Estimated by a model fitted to DFT

ML-estimated r2SCAN predicts that As_O–V_O pair in the -1 charge state in SnO (tetragonal) has a migration barrier of 2.22 eV.
ML-HSE06 predicts that Au on Si moving with a neighbouring V_Si in charge state 0 in SiC (4H) has a migration energy of 4.39 eV.
ML-r2SCAN gives mobile interstitial Sn in the +2 charge state in cuprite Cu2O a migration barrier of 0.72 eV.
ML-r2SCAN predicts that Co in interstitial configuration with charge 0 in GaSb (zinc-blende) has a migration enthalpy of 0.29 eV.
estimated r2SCAN gives the +4 state of Pd on interstitial sites in TiO2 (anatase) a migration barrier of 1.49 eV.
ML-predicted r2SCAN gives interstitial Te in charge state 0 in SnO2 (P42/mnm) (rutile) a hopping barrier for long-range diffusion of 0.62 eV.
ML-estimated r2SCAN gives Se_Si bound to a nearest-neighbour Si vacancy with charge -2 in Si (Fd-3m) (diamond-cubic) a migration barrier of 1.68 eV.
ML-estimated r2SCAN predicts that diffusing C interstitials carrying total charge 0 in polar orthorhombic HfO2 has a kinetic barrier to long-range diffusion of 1.28 eV.